Approximate values: calculated results with some random noise added.

Within the approximate DFT (r2SCAN) approximation, the solute-vacancy binding energy (positive if they attract) for migration of the Mn_{Ni}–v_{Ni} pair in fcc nickel takes the value about -0.06 eV.
Method: approximate DFT (r2SCAN); property: segregation energy per defect; structure: a Σ27(115) copper grain boundary with oxygen occupying interstice 1; value: -0.81 eV.
For In migration by the interstitial mechanism in WS2 (P63/mmc, bulk 2H, charge +1) (remark: r2SCAN's barrier changed by -0.28 eV from the smaller supercell to the larger, so it may not be converged in the cell's size), the migration barrier (within the (0 0 1) plane) at the approximate hybrid DFT (HSE06) level of theory is 1.61 eV.
[approximate DFT (r2SCAN)] The binding energy (positive if they attract) (B_Be(-1) + H_i(-1) → B_Be–H_i(-2)) for the (B_{Be}–H_{i}) defect complex in wurtzite beryllium oxide is 1.11 eV.
The short answer is that the approximate DFT (r2SCAN) upper bound on the migration barrier (in all three dimensions) for Na_{i} diffusion in monoclinic zirconia (singly positive) is about 2.1 eV.
Approximate hybrid DFT (HSE06) | the (C_{i}–H_{i}) defect complex in cubic diamond (carbon) | binding energy (positive if they attract) (between neutral defects) | about 4.41 eV
The approximate DFT (r2SCAN) value of the segregation energy (from the interior of Ge) for an interstitial Cu atom at the GaAs-on-Ge(001) interface (areal density 1.55 × 10¹⁴ cm⁻²) (remark: another sort of site lies lower) is about 0.00 eV.
Q: What is the approximate DFT (r2SCAN) migration barrier (in all three dimensions) for Ta migration by the interstitial mechanism in ZnTe (F-43m, zinc-blende, charge +1, unpaired electrons: 2) (remark: The search reached its limit of time before it had tried every likely hop, so a lower path is likelier than usual)? A: about 1.1 eV.
Density functional theory with approximate hybrid DFT (HSE06) puts the binding energy (positive if they attract) (between neutral defects) for the (B_{Si}–H_{i}) defect complex in 3C-silicon carbide at about 4.8 eV.
Going by approximate DFT (r2SCAN), the free energy of segregation to grain boundaries for Pd alloyed with Ga (T = 650 K) should be -0.13 eV.
Next is the (Hf_{Ga}–Zn_{Ga}) defect complex in monoclinic gallium oxide, where approximate DFT (r2SCAN) puts the binding energy (positive if they attract) (Hf_Ga(+1) + Zn_Ga(0) → Hf_Ga–Zn_Ga(+1)) at about 0.39 eV.
Here the hole barrier for a NbCrN contact on c-BN(001) (remark: this method failed its lab check) is given by approximate r2SCAN with HSE06 band edges as about 1.85 eV.
The value we adopt for the approximate r2SCAN with HSE06 band edges hole barrier of an Au3Zn contact on 4H-SiC(0001) (remark: this method failed its lab check) is about 1.68 eV.
System: a Ru (10-11) grain boundary with co-segregated C (interstitial position 1) and O (interstitial position 3); functional: approximate r2SCAN (VASP, on a learned potential's structure, cutoff ev: 450, mesh ang: 32, semicore: True); segregation energy per defect: about -0.6 eV.
Approximate hybrid DFT (HSE06) predicts the binding energy (positive if they attract) (between neutral defects) for the (Al_{Ga}–v_{O}) defect complex in monoclinic IGZO (P2/m, ordered alloy phase) to be about 0.24 eV.
For reference, the approximate hybrid DFT (HSE06) binding energy (positive if they attract) (Sc_Hf(+1) + Zr_Hf(0) → Sc_Hf–Zr_Hf(+1)) for the (Sc_{Hf}–Zr_{Hf}) defect complex in polar orthorhombic hafnium oxide (Pca21) (remark: the host may rearrange around Sc_Hf(+1)) is 0.18 eV.
